Properties predicted by machine learning for real and hypothetical materials (not simulated directly):

[ML-HSEsol] Br24Na6SbSn8 (C2/c): estimated band-gap energy = 1.46 eV
[ML-DFT (r2SCAN)] CoLa2Ni (I41md): plasma frequency = 2.48 eV
[an ML model of a learned potential] amorphous Ga–Ge–Se–S (13 at.% Ga, 11 at.% Ge, 12 at.% Se and 64 at.% S): mass density ρ_m = 2.82 g/cm³
[ML-DFT (r2SCAN)] Cr6IrTe12Yb (P-31m), (10-10) face: work function φ = 4.94 eV